Estimates from a network trained on simulations.

formula & theory & density [g/cm³] \\
\hline
a-Ge-S-Ga (30 at.% S and 13 at.% Ga, balance Ge) & an ML model of a learned potential & 4.21 \\